Machine-learning estimates, not calculations

hexagonal Hf₂S(101̄0) on cubic ZnSe(110) by ML-r²SCAN+rVV10 (remark: this method failed a lab check: work of separation) => interfacial work of separation 1.03 J m⁻²
hexagonal Nb₂AlC(0001) on tetragonal BaCu₂O₂(100) by ML-r²SCAN+rVV10 (remark: this method failed a lab check: work of separation) => interfacial work of separation 2.06 J m⁻²
cubic RhSi(100) on L12 Ni₃Si(110) by ML-r²SCAN+rVV10 => interfacial work of separation 4.11 J m⁻²
rhombohedral Ni₃Se₂(101̄1) on tetragonal Ba₃In₂O₆(001) by ML-r²SCAN+rVV10 (remark: this method failed a lab check: work of separation) => interfacial work of separation 1.07 J m⁻²
tetragonal KInTe₂(211) on InSe(0001) [P6₃/mmc] by ML-r²SCAN+rVV10 => interfacial work of separation 0.21 J m⁻²
C49 ZrSi₂(010) on cubic LaRu₂(100) by ML-r²SCAN+rVV10 => interfacial work of separation 4.86 J m⁻²
bcc V(110) on trigonal CaI₂(0001) by ML-r²SCAN+rVV10 (remark: this method failed a lab check: work of separation) => interfacial work of separation 0.27 J m⁻²
cubic NbC(100) on tetragonal BaTiO₃(100) by ML-r²SCAN+rVV10 (remark: this method failed a lab check: work of separation) => interfacial work of separation 1.34 J m⁻²
bcc K(111) on hexagonal Cd(0001) by ML-r²SCAN+rVV10 => interfacial work of separation 0.65 J m⁻²
Ru(0001)/caesium chloride-structured RuSi(110) by ML-r²SCAN+rVV10 (remark: this method has passed no lab check, and failed one on pairs that react) => interfacial work of separation 4.81 J m⁻²
hexagonal Ru(0001) on orthorhombic BaZnF₄(110) by ML-r²SCAN+rVV10 (remark: this method failed a lab check: work of separation) => interfacial work of separation 0.71 J m⁻²
cubic LaPt₂(100) on tetragonal BaSrTi₂O₆(110) [perovskite (100)] by ML-r²SCAN+rVV10 (remark: this method failed a lab check: work of separation) => interfacial work of separation 2.94 J m⁻²
fluorite-type DyH₂(111) on B2 HoRh(111) by ML-r²SCAN+rVV10 => interfacial work of separation 2.08 J m⁻²
CsCl-type ThTe(110) on cubic CoAl₂O₄(110) by ML-r²SCAN+rVV10 (remark: this method failed a lab check: work of separation) => interfacial work of separation 2.03 J m⁻²
rhombohedral CuInO₂(011̄2) on cubic K₂PdCl₆(111) by ML-r²SCAN+rVV10 => interfacial work of separation 0.79 J m⁻²
Pm-3m ErMg(100) on P63/mmc SrAgP(10-10) by ML-r²SCAN+rVV10 (remark: this method failed a lab check: work of separation) => interfacial work of separation 1.77 J m⁻²